ML estimates for possibly hypothetical materials (not calculations).

palladium zinc nickel oxide (PdZnNiO6) (space group No. 163) by ML-r2SCAN+U shifted to the HSE06 gap → lowest photon energy with direct absorption coefficient α_dir ≥ 1 μm⁻¹ 2.09 eV